Note: every value here is a machine-learned estimate of the named method's result; none was calculated or measured. Some random noise has been added.

We consider the F-P pair (F_{i}–P_{Be}) in wurtzite BeO, for which the ML-predicted HSE06 binding energy (positive if they attract) (between neutral defects) is 8.4 eV.
As for RuAl(110)/LaScO3(001) with F at a dose of 9.7e14 cm^-2 between film and substrate (remark: this method failed a lab check: a work of adhesion's change between two substrates), the separation energy per unit area (after relaxation, impurity kept on the side that minimizes the energy) with ML-predicted r²SCAN+rVV10 comes out at about 1.5 J m-2.
For Ag(001) on MgF2(110) with 6.1e14 atoms/cm² of Cl where the two meet (remark: not checked against measurements), the ML-predicted r2SCAN relaxed adhesion energy (work per area to split the interface, minimized over which surface keeps the impurity) is 0.09 J m-2.
The ML-predicted r²SCAN+rVV10 data give the interfacial work of separation for a film of TiN(001) on HfC(001) with 1.2e15 atoms/cm² of B at the interface (remark: this method has passed no lab check, and failed one on pairs that react) as about 1.8 J m-2.
Based on ML-predicted HSE06, the E_bind (neutral pair from neutral constituents, isolated defects minus complex) for a Zn interstitial defect adjacent to a Cl interstitial defect in anatase titania is estimated at 3.08 eV.
System: Sr(001) deposited over S at 13.2 atoms per nm² on ZrC(001) (remark: not checked against measurements); functional: ML-predicted r2SCAN; work of adhesion (energy per area to part the interface into relaxed surfaces, leaving the impurity where the energy is lower): 0.09 J m-2.
